All results below come from a machine-learned surrogate that estimates what the named method would give; none is a calculation or measurement. Some random noise has been added.

In the ML-estimated HSE06 description of H on Ge's site next to interstitial Fe in zinc-blende SiGe (F-43m, an ordered alloy), the binding energy (positive if they attract) (between neutral defects) is 3.3 eV.
Result for the dopant-decorated vacancy Zn4V in Ge with a single Pd interstitial attached (remark: all defects neutral), ML-estimated HSE06 level, interstitial trapping energy: 1.6 eV.
As for Cl on Ge's site next to Te on Ge's site in diamond-cubic Ge (Fd-3m), the binding energy (energy released on pairing) for neutral pair from neutral constituents with ML-estimated HSE06 comes out at 2.2 eV.
For a complex of an interstitial Zn atom and an interstitial Pd atom (Znᵢ–Pdᵢ) in α-Ge, the binding energy (positive if they attract) (between neutral defects) at the ML-estimated HSE06 level of theory is 1.2 eV.
Modelling the Mn_i defect trapped by a cluster of two Al substituted next to a vacancy in diamond-cubic Ge (Fd-3m) with ML-estimated HSE06, one finds that the interstitial detachment energy (cost of moving the added interstitial far from the cluster, all species neutral) is 2.8 eV.
With the ML-estimated HSE06 functional, the binding energy of the complex (neutral defects, positive = bound) for a pair made of a P-on-Ge substitution and an Ag-on-Si substitution in zinc-blende Si0.5Ge0.5 (chemically ordered alloy) works out to 1.5 eV.
In the case of the dopant-decorated vacancy AsTeV in diamond-cubic Ge (Fd-3m) (remark: all defects neutral), the cumulative binding energy from ML-estimated HSE06 is 3.9 eV.
We consider the dopant-decorated vacancy Sb2Be2V in diamond cubic Si (Fd-3m), for which the ML-estimated HSE06 total complex binding energy (summed formation energies of the neutral constituents minus that of the neutral cluster) is 6.5 eV.
Property: binding energy of the complex (energy cost of separating the pair) for neutral pair from neutral constituents; system: a La–Mn defect pair (La_Si–Mn_i) in diamond cubic silicon; ML-estimated HSE06 value: 2.7 eV.
[ML-estimated HSE06] The E_bind (positive = bound) for neutral pair from neutral constituents for the Au interstitial next to a substitutional Hf atom in diamond-cubic germanium (Fd-3m) is 2.5 eV.
In the ML-estimated HSE06 description of a vacancy of Si next to Li on Ge's site in zinc-blende SiGe (F-43m, an ordered alloy), the association energy for neutral defects (> 0 is attractive) is 2.2 eV.
